Estimates only: a machine-learned model predicted what each named method would give, and no value below is a calculation or measurement. Some random noise has been added.

Using ML-predicted r2SCAN, we find that the interfacial segregation energy for a single Se atom replacing Ge at the buried interface of Zn-covered Ge(001) (remark: an idealized interface) is -2.7 eV.
The ML-predicted r2SCAN prediction for the segregation energy (best interface site versus semiconductor bulk, negative values favour pile-up) of the amorphous SiO2/Ge(001) interface with an interstitial Co atom (remark: an idealized interface; a learned potential made the glass) is -0.3 eV.
Question: For Fe occupying one Mo site adjacent to the C-on-S substitution in bulk 2H-MoS2, what is the binding energy (drop in energy from two distant neutral defects to one neutral pair) in ML-predicted HSE06? Answer: 1.14 eV.
Question: For the nearest-neighbour pair of the Ru interstitial and an interstitial H atom in SiC (F-43m), what is the defect-pair binding energy (all species neutral, positive for attraction) in ML-predicted HSE06? Answer: 1.80 eV.
Within ML-predicted HSE06, the pairwise binding energy for substitutional Sc on the Be site and an extra vanadium atom between lattice sites side by side in wurtzite BeO (remark: all defects neutral) comes to -0.2 eV.
Note that the ML-predicted r2SCAN+rVV10 relaxed separation work for a film of AgMg(110) on LaScO3(100) (orthorhombic perovskite structure) with 4.4 atoms of N per square nanometre at the interface (remark: this method failed a lab check: a work of adhesion's change between two substrates) is 1.26 J/m2.
Evaluating the pair binding strength (energy by which the neutral pair lies below its separate neutral constituents) for a single Na atom replacing Zn immediately neighbouring the Li_i defect in zinc-blende ZnTe with ML-predicted HSE06 gives about 2.3 eV.
The ML-predicted r2SCAN prediction for the segregation energy (final minus initial energy as the dopant leaves the semiconductor interior for the best interface site) of an extra Fe atom between lattice sites located at the Si(001)/ScNiSi boundary (remark: an idealized interface) is about -2.28 eV.
We report the ML-predicted HSE06 defect binding energy (pair and separate parts all uncharged, positive means bound) for a pair of adjacent defects in zinc-blende ZnSe comprising one W atom in place of a host Zn atom and a single Ni interstitial as 1.6 eV.
The table lists the ML-predicted r2SCAN bulk-to-interface transfer energy (dopant energy at the best interface site minus that in the semiconductor) for Sn on a host lattice site at the interface between TiCu2Al and Ge(111) (remark: an idealized interface) as about 0.2 eV.
In ML-predicted r2SCAN, the work of separation (relaxed separated slabs minus the joined interface, per unit area, with the impurity on its preferred side) associated with Sb(0001)/A-type sesquioxide-type La2O3(0001) with O at 1.14 monolayer coverage between film and substrate (remark: not checked against measurements) is about 0.42 J/m².
Result for Cu (fcc) on Ge(110) with P substituting for Ge at the interface (remark: an idealized interface), ML-predicted r2SCAN level, segregation energy per atom (most stable interface position minus a position inside the semiconductor): -1.1 eV.
Method: ML-predicted r2SCAN; property: best-site segregation energy; structure: an extra H atom between lattice sites at the buried interface of ScNi2Ga-covered Si(111) (remark: an idealized interface); value: about -1.6 eV.
